Estimated by a model fitted to DFT

A chromium interstitial complexed with boron at a substitutional site in diamond-cubic Ge (Fd-3m) was studied in surrogate HSE06, where its binding energy (positive if they attract) (between neutral defects) equals 1.15 eV.
An iron interstitial complexed with molybdenum at a substitutional site in diamond (C) was studied in ML-HSE06 (remark: shallow levels aren't counted), where its transition level above valence band (0/-1) equals 4.46 eV.